the cesium potassium zinc fluoride Cs4KZn3F12 (Im-3m, no. 229) was studied in ML-DFT-HSE06, where its predicted VBM–CBM gap equals 0.00 eV.